Properties predicted by machine learning for materials that may not exist.

With ML-DFT (r2SCAN), we obtain for Ca3Au9Sb2 in Immm a ρλ along the worst axis of 33 ×10⁻¹⁶ Ω m². Calculations on Sr2NiGa4Ge3 in P-4m2 with ML-DFT (r2SCAN) yield a ρλ along the worst axis of 87 ×10⁻¹⁶ Ω m². Calculations on La5Sn3I in P63/mcm with ML-DFT (r2SCAN) yield a ρλ along the worst axis of 105 ×10⁻¹⁶ Ω m². Calculations on CaPuMn2Fe6Ge5 in P-1 with ML-DFT (r2SCAN) yield a ρλ along the worst axis of 48 ×10⁻¹⁶ Ω m². With ML-DFT (r2SCAN), we obtain for V2Ta3Si4 in P41212 a ρλ along the worst axis of 26 ×10⁻¹⁶ Ω m². With ML-DFT (r2SCAN), we obtain for AgBi2 in P31m a ρλ along the worst axis of 14 ×10⁻¹⁶ Ω m². Calculations on Pt4SnSb3 in Pmm2 with ML-DFT (r2SCAN) yield a ρλ along the worst axis of 17 ×10⁻¹⁶ Ω m². Calculations on Y8BiS4Se3 in R-3m with ML-r²SCAN+rVV10 yield a ρλ along the worst axis of 33 ×10⁻¹⁶ Ω m². With ML-DFT (r2SCAN), we obtain for TiMnRuP2 in I-4m2 a ρλ along the worst axis of 19 ×10⁻¹⁶ Ω m². With ML-DFT (r2SCAN), we obtain for IrAs4 in C2/m a ρλ along the worst axis of 49 ×10⁻¹⁶ Ω m². Calculations on Ta5Be8Ni15As4 in I4/mcm with ML-DFT (r2SCAN) yield a ρλ along the worst axis of 52 ×10⁻¹⁶ Ω m². Calculations on Ba2In3Pt4Sn in P-4m2 with ML-DFT (r2SCAN) yield a ρλ along the worst axis of 46 ×10⁻¹⁶ Ω m².